Machine-learning estimates, not calculations

surrogate DFT (r2SCAN) gives interstitial aluminum diffusion in BN (boron nitride) (F-43m) (zinc-blende, singly negative) a migration barrier of 1.65 eV.
ML-estimated DFT (r2SCAN) predicts that interstitial calcium diffusion in SiC (silicon carbide) (F-43m) (3C, doubly positive) has a migration barrier of 2.27 eV.
estimated DFT (r2SCAN) gives interstitial manganese diffusion in InP (indium phosphide) (triply positive) a migration barrier of 1.13 eV.
ML-predicted hybrid DFT (HSE06) gives the titanium–vacancy pair moving on the zinc sublattice in ZnSe (zinc selenide) (triply negative) a migration barrier of 1.6 eV.
ML-predicted hybrid DFT (HSE06) gives the arsenic–vacancy pair moving on the oxygen sublattice in SnO2 (tin dioxide) (P4_2/mnm) (rutile, singly negative) a migration barrier of 3.18 eV.
ML-DFT (r2SCAN) predicts that interstitial arsenic diffusion in WS2 (tungsten disulfide) (P6_3/mmc) (bulk 2H, singly negative) has a migration barrier of 0.99 eV.
ML-estimated hybrid DFT (HSE06) predicts that the chromium–vacancy pair moving on the germanium sublattice in Ge (germanium) (doubly negative) has a migration barrier of 1.27 eV.
surrogate DFT (r2SCAN) predicts that interstitial bromine diffusion in AlAs (aluminum arsenide) (singly negative) has a migration barrier of 1.15 eV.